Surrogate-model predictions

According to estimated r²SCAN+rVV10, a cubic ScS (100)/kesterite Cu₂ZnGeTe₄ (001) junction (remark: this method failed a lab check: work of separation) has a work of separation of 1.12 J/m².